Estimates, from a fitted model

Columns: ML-estimated transverse acoustic velocity [km/sec]; ML-estimated polycrystalline shear modulus [gigapascals]
BiTeRh | 2.34, 56
NbN0.9702O0.0098 | 4.16, 158
KNiAs [F-43m, No. 216] | 2.01, 16.2
Ba0.92Ni4Sb7.93Sn4.07 | 2.41, 43.3
Ca3La2Cu9P7 | 3.00, 52
Co4Sb9.5Ge2.5 | 2.68, 55
Ca2.99Al0.12Zn0.01Fe1.88Si3O12 | 4.82, 89
Cr2AuC MAX phase | 2.75, 83